Estimated by a model fitted to DFT

1. 4H-SiC, P on Si's site next to a vacancy of C: ML-HSE06 stabilization energy of the pair in P_Si(+1) + v_C(+1) → P_Si–v_C(+2) 0.36 eV
2. HfO2, Si on O moving with a neighbouring V_O in charge state -2, polar orthorhombic: surrogate r2SCAN long-range migration barrier 3.14 eV